Please note that all values here are machine-learned estimates of the indicated method's results, not actual calculations or measurements. Some random noise has been added.

Evaluating the work of separation for the Rh(001)/rhombohedral perovskite-type LaAlO3(10-10) boundary decorated with Ti at 0.80 monolayer coverage (remark: this method failed a lab check: a work of adhesion's change between two substrates) with ML-predicted r2SCAN+rVV10 gives 2.7 J/m2.
[ML-predicted r2SCAN] The work of separation (relaxed separated slabs minus the joined interface, per unit area, with the impurity on its preferred side) for a film of Mo(110) on ZrC(110) (rock salt structure) with C impurities at 3.2e14 cm⁻² at the interface (remark: not checked against measurements) is 3.3 J/m2.
The ML-predicted r2SCAN value of the impurity-modified work of separation for the Al(001)/corundum-type Al2O3(0001) boundary decorated with 6.1 atoms of Ti per square nanometre (remark: not checked against measurements) is 1.8 J/m2.
For an interface holding 10.9 B atoms per square nanometre between Ga(010) and ThO2(110) (fluorite structure) (remark: this method failed a lab check: a work of adhesion's change between two substrates), the relaxed work of separation (cost per unit area of detaching the film, with the impurity on the more favourable face) expected from ML-predicted r2SCAN+rVV10 is about 1.0 J/m2.
The ML-predicted r2SCAN+rVV10 value of the work of separation (relaxed separated slabs minus the joined interface, per unit area, with the impurity on its preferred side) for Fe(110) on B-ended aluminium diboride-type TiB2(0001) with 6.3 atoms of Cl per square nanometre between them (remark: this method has passed no lab check, and failed one on pairs that react) is 1.21 J/m2.
The predicted work of adhesion (energy per area to part the interface into relaxed surfaces, leaving the impurity where the energy is lower) for the Au(001)-on-MnP-type NiSi(011) interface carrying Cl at a dose of 8.1e14 cm^-2 (remark: not checked against measurements), using ML-predicted r2SCAN, is 0.27 J/m2.
The ML-predicted r2SCAN+rVV10 prediction for the relaxed separation work of Au(111) in contact with Ta-ended Ta2N(0001) (ε-Fe2N structure) across an interface containing S at an areal density of 5.2 nm^-2 (remark: this method has passed no lab check, and failed one on pairs that react) is 1.1 J/m².
The ML-predicted r2SCAN+rVV10 prediction for the work of separation after relaxation of the Ni(111)/Hf-ended orthorhombic perovskite-type SrHfO3(010) boundary decorated with 12.0 atoms of Si per square nanometre (remark: this method failed a lab check: a work of adhesion's change between two substrates) is 1.3 J/m².
For reference, the ML-predicted r2SCAN relaxed work of separation for Pt3Sn(111) bonded to O-ended PdCoO2(0001) (delafossite structure) with O at an areal density of 10.1 nm^-2 in between (remark: not checked against measurements) is 0.86 J/m2.
For Ag(111) on MnP-type NiGe(111) with Cl at an areal density of 7.4 nm^-2 between them (remark: this method has passed no lab check, and failed one on pairs that react), the work of separation (relaxed, with the impurity staying on whichever surface gives the lower energy) expected from ML-predicted r2SCAN+rVV10 is 1.0 J/m².
Entry for an overlayer of Ir(001) on pseudobrookite-type Ta3N5(011) with S at 1.08 monolayer coverage at the buried interface (remark: not checked against measurements): ML-predicted r2SCAN relaxed separation energy per unit area = about 0.42 J/m².
In the case of Tl(0001)/Zr-ended Zr2SnC(0001) (211 MAX structure) with 11.7 atoms of O per square nanometre between film and substrate (remark: not checked against measurements), the work of adhesion (energy per area to part the interface into relaxed surfaces, leaving the impurity where the energy is lower) from ML-predicted r2SCAN is about 0.5 J/m2.
The predicted relaxed film-substrate work of separation for TiN(001) on rock salt-type TaN(110) with Cr at a coverage of 0.62 ML where the two meet (remark: not checked against measurements), using ML-predicted r2SCAN, is 2.5 J/m2.
For the interface between AgMg(110) and ilmenite-type ZnTiO3(0001) containing N at an areal density of 6.8 nm^-2 (remark: this method failed a lab check: a work of adhesion's change between two substrates), the ML-predicted r2SCAN+rVV10 work of separation (relaxed separated slabs minus the joined interface, per unit area, with the impurity on its preferred side) is about 1.33 J/m².
